compound; space group; functional; remark; result
NaCl(100)/CoAl(110); -; ML-r2SCAN+rVV10; this method failed a lab check; work of interfacial separation 0.40 J/m2
GeO₂-CaO glass (molar ratio 90:10); -; ML-r2SCAN with HSE06's shift; "a learned potential made the glass; this method failed a lab check"; estimated Tauc gap 4.54 eV
film of Ni(001) on wurtzite-type AlN(10−10); -; ML-r2SCAN+rVV10 with HSE06 band edges; -; Schottky barrier to the conduction band 3.22 eV
YGa₂ on a 4H-SiC(000-1) substrate; -; ML-r2SCAN with HSE06 band edges; this method failed a lab check; Schottky barrier to the conduction band 2.03 eV
HfLa₃/amorphous SiO₂; -; ML-r2SCAN; "a learned potential made the glass; this method failed a lab check"; effective work function 3.12 eV
Ba₄AgZn₃; Pmm2, orthorhombic; ML-r2SCAN; -; estimated band gap Eg 0.00 eV
MgO–SiO₂–Al₂O₃ glass (62.2 mol% MgO, 26.7 mol% SiO₂, 11.1 mol% Al₂O₃); -; ML-r2SCAN; a learned potential made the glass; estimated gap with tail states 3.96 eV
Cs₂Sr₃Sb₂P₄O₅; P2₁, monoclinic; ML-r2SCAN+rVV10; -; electron effective mass 1.17 mₑ